Machine-learning estimates, not calculations

a film of I4/mcm Hf2Si(001) on Pm-3m NbRh3(111) was studied in estimated r2SCAN+rVV10, where its work of separation equals 4.92 J/m². Within estimated r2SCAN+rVV10, a film of Pnma YCuS2(100) on P63cm GdInO3(10-10) is found to have a work of separation of 1.27 J/m². Within estimated r2SCAN+rVV10, Pnnm PtO2(110) on P4/nmm BaHCl(001) is found to have a work of separation of 0.96 J/m². Within estimated r2SCAN+rVV10, a film of P6/mmm TaB2(0001) on P63mc GaN(0001)B (remark: this method failed a lab check: work of separation) is found to have a work of separation of 4.39 J/m². Within estimated r2SCAN+rVV10, a film of P-3m1 Ni2In3(0001) on Fm-3m PbF2(111) (remark: this method failed a lab check: work of separation) is found to have a work of separation of 0.64 J/m². a film of Fd-3m MgRh2O4(110) on F-43m BAs(110) was studied in estimated r2SCAN+rVV10, where its work of separation equals 2.59 J/m². Within estimated r2SCAN+rVV10, a film of P-6m2 NbN(10-11) on Im-3m Na(110) is found to have a work of separation of 1.13 J/m². Pnma SrZrO3(001) on P4/nmm LaOF(100) was studied in estimated r2SCAN+rVV10, where its work of separation equals 1.43 J/m². Within estimated r2SCAN+rVV10, a film of Ca(111) on C40-type TaSi2(0001) (remark: this method has passed no lab check, and failed one on pairs that react) is found to have a work of separation of 2.41 J/m². Within estimated r2SCAN+rVV10, P6/mmm YGa2(0001) on Fm-3m Cu(100) is found to have a work of separation of 2.53 J/m². Within estimated r2SCAN+rVV10, a film of Pm-3m TbZn(100) on I4/mmm La2O2Te(101) (remark: this method failed a lab check: work of separation) is found to have a work of separation of 1.3 J/m². a film of I4/mcm Hf2Si(001) on P21/m Ta2Se3(10-1) was studied in estimated r2SCAN+rVV10, where its work of separation equals 2.2 J/m². Within estimated r2SCAN+rVV10, a film of P42/mnm RuO2(110) on R-3m Ca2AsI(0001) (remark: this method failed a lab check: work of separation) is found to have a work of separation of 0.34 J/m². a film of Pnma SrSnO3(101) on Cmcm Sr3Sn2O7(100) was studied in estimated r2SCAN+rVV10, where its work of separation equals 2.87 J/m². a film of Pnma LaRhO3(001) on Pnma Sb2Se3(101) was studied in estimated r2SCAN+rVV10, where its work of separation equals 0.8 J/m². a film of Fm-3m Au(111) on Pnma PtSi(100) was studied in estimated r2SCAN+rVV10, where its work of separation equals 2.35 J/m². Within estimated r2SCAN+rVV10, P-3m1 BaMg2Sb2(0001) on Fm-3m K2Se(111) is found to have a work of separation of 0.45 J/m². Within estimated r2SCAN+rVV10, a film of P-3m1 Ta2C(0001) on Cmcm LaRh(010) is found to have a work of separation of 2.94 J/m². Within estimated r2SCAN+rVV10, a film of Pm-3m LaSn3(111) on P-6m2 MoP(10-11) is found to have a work of separation of 2.4 J/m². Within estimated r2SCAN+rVV10, I41/amd Mg2NF(001) on I4/mmm BaO2(001) is found to have a work of separation of 0.64 J/m². Within estimated r2SCAN+rVV10, Cmcm CrB(111) on I4/mcm Zr2Ni(211) is found to have a work of separation of 4.47 J/m². P4/mmm FePt(101) on P6/mmm LaZn5(0001) was studied in estimated r2SCAN+rVV10, where its work of separation equals 3.58 J/m². Pm-3m LuPd(100) on P2/c ZnWO4(111) was studied in estimated r2SCAN+rVV10 (remark: this method failed a lab check: work of separation), where its work of separation equals 2.94 J/m². Within estimated r2SCAN+rVV10, a film of I4/mcm Mo2B(101) on I-42d AgAlTe2(110) (remark: this method failed a lab check: work of separation) is found to have a work of separation of 2.18 J/m².